Surrogate-model predictions

Q: What does ML-predicted r2SCAN+rVV10 give for Mg(0001) on a Ta2Si(112) substrate (remark: this method has passed no lab check, and failed one on pairs that react)?
A: The work of separation is 2.3 J/m².

Task: estimate the ML-predicted r2SCAN+rVV10 result for fcc Co(100) covered by cubic TiIr3(110).
Answer: work of separation 4.34 J/m²

Q: What does ML-predicted r2SCAN+rVV10 give for hexagonal YCu5(10-10) covered by cubic Ca(111)?
A: The work of separation is 2.02 J/m².

Task: estimate the ML-predicted r2SCAN+rVV10 result for tetragonal MgSiAs2(001) covered by monoclinic NdSe2(100).
Answer: work of separation 0.68 J/m²

Q: What does ML-predicted r2SCAN+rVV10 give for P63mc ZnO(11-20) on Fd-3m Mg2GeO4(111)?
A: The work of separation is 1.8 J/m².

Task: estimate the ML-predicted r2SCAN+rVV10 result for Pnnm Pd2B(010) on P63/mcm Zr5Si3(10-11).
Answer: work of separation 3.64 J/m²

Q: What does ML-predicted r2SCAN+rVV10 give for tetragonal Cu2HgGeS4(110) covered by cubic HfRu(100) (remark: this method failed a lab check: work of separation)?
A: The work of separation is 3.16 J/m².

Q: What does ML-predicted r2SCAN+rVV10 give for orthorhombic BaZnF4(110) covered by orthorhombic BaB2Se6(001)?
A: The work of separation is 0.39 J/m².

Q: What does ML-predicted r2SCAN+rVV10 give for orthorhombic FeSe2(010) covered by cubic HfC(100) (remark: this method failed a lab check: work of separation)?
A: The work of separation is 0.85 J/m².

Q: What does ML-predicted r2SCAN+rVV10 give for rhombohedral Bi(01-15) covered by tetragonal Hf2Ge(101)?
A: The work of separation is 1.68 J/m².

Q: What does ML-predicted r2SCAN+rVV10 give for I4/mmm Mn2Au(001) on Pm-3m LaAlO3(100) (remark: this method failed a lab check: work of separation)?
A: The work of separation is 1.83 J/m².

Q: What does ML-predicted r2SCAN+rVV10 give for cubic Cu3NbSe4(110) covered by cubic RuSi(110)?
A: The work of separation is 1.35 J/m².

Q: What does ML-predicted r2SCAN+rVV10 give for tetragonal Hf3Te2(001) covered by fcc Pd(100)?
A: The work of separation is 1.73 J/m².

Task: estimate the ML-predicted r2SCAN+rVV10 result for I41/amd TiO2(112) on Cmc21 Bi2GeO5(100).
Answer: work of separation 1.34 J/m²

Q: What does ML-predicted r2SCAN+rVV10 give for hexagonal WS2(0001) covered by cubic Sc3InN(110) (remark: this method failed a lab check: work of separation)?
A: The work of separation is 1.22 J/m².

Q: What does ML-predicted r2SCAN+rVV10 give for Sr(001) on a TaN-terminated tungsten carbide-structured TaN(10−11) substrate (remark: this method has passed no lab check, and failed one on pairs that react)?
A: The work of separation is 1.96 J/m².

Task: estimate the ML-predicted r2SCAN+rVV10 result for hexagonal NbAu2(10-10) covered by tetragonal Zr5Te4(110).
Answer: work of separation 2.16 J/m²

Q: What does ML-predicted r2SCAN+rVV10 give for R-3m RbErS2(10-14) on P-3m1 Tm2O2S(01-11)?
A: The work of separation is 0.66 J/m².

Q: What does ML-predicted r2SCAN+rVV10 give for α-Ge3N4(10-10) covered by cubic ZnGa2O4(110)?
A: The work of separation is 2.57 J/m².

Q: What does ML-predicted r2SCAN+rVV10 give for Ga(010) on LiF(110) (rock salt structure) (remark: this method failed a lab check: a work of adhesion's change between two substrates)?
A: The work of separation is 0.37 J/m².

Task: estimate the ML-predicted r2SCAN+rVV10 result for P63/mmc Zn(0001) on P-6m2 WC(10-10).
Answer: work of separation 2.02 J/m²

Q: What does ML-predicted r2SCAN+rVV10 give for orthorhombic CaSO4(100) covered by orthorhombic Ag2GeS3(110)?
A: The work of separation is 0.29 J/m².

Task: estimate the ML-predicted r2SCAN+rVV10 result for orthorhombic ZrSi(111) covered by hexagonal TaB2(0001).
Answer: work of separation 4.34 J/m²

Q: What does ML-predicted r2SCAN+rVV10 give for hexagonal Hf5Si3(10-10) covered by rutile RuO2(100)?
A: The work of separation is 5.64 J/m².